Neural-network predictions for real and hypothetical materials (not calculations):

ML-RPBE run on Hf2Cr3Fe intermetallic [C2/m], (101)-oriented surface finished: energy of nitrogen adsorption with the revised Perdew–Burke–Ernzerhof (RPBE) functional = -2.42 eV
ML-RPBE run on TiPt3 intermetallic [Pm-3m], (110)-oriented surface finished: energy of adsorption of OH (GGA-RPBE) = -0.77 eV
an ML model of the study of adsorption in HSE06+D4 (starting from r2SCAN's structures) run on yttrium nickel tin germanide Y3NiSn3Ge2 [P-62m], (11-21)-oriented surface finished: adsorption energy ΔE_N calculated with HSE06+D4 = -0.58 eV
an ML model of the study of adsorption in HSE06+D4 (starting from r2SCAN's structures) run on iron nickel germanide Fe2NiGe3 [P1], (013)-oriented surface finished: energy of adsorption of H2O from the D4-corrected HSE06 hybrid functional = -0.53 eV
ML-r²SCAN run on SO2 [Pa-3], (111) surface finished: NH3 adsorption energy (r2SCAN) = -1.14 eV
ML-RPBE run on tantalum rhodium silicide TaRhSi [P4/nmm], (001)-oriented surface finished: energy of hydrogen adsorption with the revised Perdew–Burke–Ernzerhof (RPBE) functional = -0.28 eV
ML-RPBE run on barium oxide Ba3O5 [C2/m], (001)-oriented surface finished: energy of nitrogen adsorption with the revised Perdew–Burke–Ernzerhof (RPBE) functional = 1.71 eV
ML-RPBE run on CaV4Zn2 [Cmmm], (131) surface finished: energy of hydrogen adsorption with the revised Perdew–Burke–Ernzerhof (RPBE) functional = -0.81 eV
an ML model of the study of adsorption in HSE06+D4 (starting from r2SCAN's structures) run on cerium molybdenum rhodium arsenide CeMoRhAs2 [P4/nmm], (111)-oriented surface finished: adsorption energy ΔE_F calculated with HSE06+D4 = -1.92 eV
ML-RPBE run on hafnium iron silicide Hf4Fe4Si7 [I4/mmm], (100)-oriented surface finished: energy of nitrogen adsorption with the revised Perdew–Burke–Ernzerhof (RPBE) functional = -1.95 eV
ML-BEEF-vdW, on RPBE's structures run on Ba2Au3Zn [Pmm2], (111) surface finished: ΔE_ads of S* (DFT, BEEF-vdW) = -1.64 eV
ML-RPBE run on ordered Si0.5Ge0.5 [F-43m], (100)-oriented surface finished: energy of oxygen adsorption with the revised Perdew–Burke–Ernzerhof (RPBE) functional = -0.97 eV
ML-r²SCAN run on TlTi3N2 [P63/mmc], (10-10) surface finished: E_ads(F) from r2SCAN = -2.26 eV
an ML model of the study of adsorption in HSE06 (starting from r2SCAN's structures) run on Re8Os8W4CN3 [P1], (11-1)-oriented surface finished: E_ad of H using HSE06 = -1.00 eV
ML-RPBE run on Fe4CoSiB2 [I4/mcm], (102) surface finished: energy of sulfur adsorption with the revised Perdew–Burke–Ernzerhof (RPBE) functional = -1.78 eV
ML-RPBE run on MnMo3 intermetallic [P6_3/mmc], (0001)-oriented surface finished: energy of carbon adsorption with the revised Perdew–Burke–Ernzerhof (RPBE) functional = 1.24 eV
ML-RPBE run on Mn3Cr14RhN3 [Pm-3m], (211) surface finished: energy of hydrogen adsorption with the revised Perdew–Burke–Ernzerhof (RPBE) functional = -0.72 eV
ML-RPBE run on NdRu2Ga2 intermetallic [I4/mmm], (100)-oriented surface finished: energy of carbon adsorption with the revised Perdew–Burke–Ernzerhof (RPBE) functional = 1.76 eV
ML-RPBE run on Mn2AlCrNiB2 [Pnma], (101)-oriented surface finished: energy of sulfur adsorption with the revised Perdew–Burke–Ernzerhof (RPBE) functional = -2.13 eV
an ML model of the study of adsorption in HSE06 (starting from r2SCAN's structures) run on zinc yttrium oxide ZnY4O8 [R-3m], (0001)-oriented surface finished: HSE06 adsorption energy of OH = 1.33 eV
an ML model of the study of adsorption in HSE06 (starting from r2SCAN+rVV10's structures) run on C16H14FeN6S4 [P-1], (112)-oriented surface finished: HSE06 adsorption energy of CO = -0.30 eV
an ML model of the study of adsorption in HSE06+D4 (starting from r2SCAN's structures) run on IrGa3As2Te2 [P-4m2], (001)-oriented surface finished: adsorption energy ΔE_C calculated with HSE06+D4 = 4.33 eV
ML-r²SCAN run on CuFe intermetallic [Pm-3m], (110)-oriented surface finished: E_ads(F) from r2SCAN = -0.97 eV
an ML model of the study of adsorption in HSE06+D4 (starting from r2SCAN's structures) run on HfTiN2 [R-3m], (10-14) surface finished: adsorption energy ΔE_N calculated with HSE06+D4 = 0.51 eV